1. La8NiAu2Zn (#10): ML-r²SCAN estimated band gap 0.00 eV
2. GeS (#83): ML-r²SCAN+rVV10 estimated band gap 1.16 eV
3. Bi2Te2S (#194): ML-rev-vdW-DF2 estimated band gap 0.26 eV
4. BiScSe3 (#11): ML-r²SCAN+rVV10 estimated band gap 1.18 eV
5. Ca2LaMg3Cd4As3P4 (#14): ML-r²SCAN+rVV10 estimated band gap 1.23 eV
6. NaCaScCl6 (#163): ML-r²SCAN+rVV10 estimated band gap 4.35 eV
7. La2GaPt (P21/m): ML-r²SCAN estimated band gap 0.00 eV
8. Pd14ZrNb (#38): ML-r²SCAN estimated band gap 0.00 eV